Machine-learning estimates, not calculations

Task: estimate the ML-r2SCAN+rVV10 result for Cmce CoGe$_{2}$(110) grown on P$\bar{3}$m1 CaZn$_{2}$As$_{2}$(10$\bar{1}$1) (remark: this method failed a lab check: work of separation).
Answer: W$_{sep}$ 1.2 J/m2

Q: What does ML-r2SCAN+rVV10 give for P6$_{3}$/mmc Ti$_{2}$AlN(0001) grown on Fm$\bar{3}$m HfN(100)?
A: The W$_{sep}$ is 2.8 J/m2.

Task: estimate the ML-r2SCAN+rVV10 result for P6$_{3}$/mmc V$_{2}$AlC(0001) grown on P6$_{3}$/mmc Sm(0001).
Answer: W$_{sep}$ 3.5 J/m2

Q: What does ML-r2SCAN+rVV10 give for Fd$\bar{3}$m LaRu$_{2}$(110) grown on Im$\bar{3}$m K(110)?
A: The W$_{sep}$ is 0.9 J/m2.

Q: What does ML-r2SCAN+rVV10 give for P6$_{3}$/mmc Zr(10$\bar{1}$1) grown on Cmcm BaPdS$_{2}$(110) (remark: this method failed a lab check: work of separation)?
A: The W$_{sep}$ is 3.2 J/m2.

Task: estimate the ML-r2SCAN+rVV10 result for P6$_{3}$/m Ti$_{3}$Se$_{4}$(10$\bar{1}$0) grown on Fm$\bar{3}$m Ag(111).
Answer: W$_{sep}$ 1.2 J/m2

Q: What does ML-r2SCAN+rVV10 give for Pnma SrRuO3(010) on Fm-3m MgSe(100) (remark: this method failed a lab check: work of separation)?
A: The W$_{sep}$ is 1.6 J/m2.

Task: estimate the ML-r2SCAN+rVV10 result for Fm$\bar{3}$m GdSb(100) grown on P6$_{3}$/mmc Pm(0001).
Answer: W$_{sep}$ 2.3 J/m2

Task: estimate the ML-r2SCAN+rVV10 result for I4/mmm WSi$_{2}$(101) grown on Cmcm CaSO$_{4}$(100) (remark: this method failed a lab check: work of separation).
Answer: W$_{sep}$ 0.4 J/m2

Task: estimate the ML-r2SCAN+rVV10 result for P-3m1 BaMg2P2(0001) on Cmcm CsCuO(110).
Answer: W$_{sep}$ 0.4 J/m2

Q: What does ML-r2SCAN+rVV10 give for P6$_{3}$/mmc Hf(0001) grown on Pnma Sr$_{2}$Sn(101) (remark: this method failed a lab check: work of separation)?
A: The W$_{sep}$ is 1.9 J/m2.

Q: What does ML-r2SCAN+rVV10 give for P42/mnm TiO2(101) on P42/mnm GeO2(101)?
A: The W$_{sep}$ is 3.4 J/m2.

Task: estimate the ML-r2SCAN+rVV10 result for Pm$\bar{3}$m TmMg(100) grown on P4/mmm MnAl(201).
Answer: W$_{sep}$ 2.7 J/m2

Q: What does ML-r2SCAN+rVV10 give for Pnnm PtO$_{2}$(110) grown on F$\bar{4}$3m GaP(110)?
A: The W$_{sep}$ is 2.3 J/m2.

Q: What does ML-r2SCAN+rVV10 give for Sc(0001)/rhombohedral trifluoride-structured AlF$_{3}$(01$\bar{1}$2) (remark: this method failed a lab check: a work of adhesion's change between two substrates)?
A: The W$_{sep}$ is 1.4 J/m2.

Q: What does ML-r2SCAN+rVV10 give for C2/m NbTe$_{2}$(20$\bar{1}$) grown on R$\bar{3}$m Sb(0001)?
A: The W$_{sep}$ is 0.3 J/m2.